Surrogate-model predictions for known or invented materials.

Compound; Method; Unrelaxed work of separation [J/m²]
CuZn(110)/ML palladium diselenide contact; ML-r²SCAN+rVV10; 1.86